Output of a DFT surrogate for materials that may not exist (not simulated directly):

[ML-r2SCAN meta-GGA] Mn2AlGe3 [Cmmm], (001) surface: vacuum work function = 4.90 eV
[ML-r2SCAN meta-GGA] Ta2Cu3Ni4 [C2/m], (130)-oriented surface: vacuum work function = 4.70 eV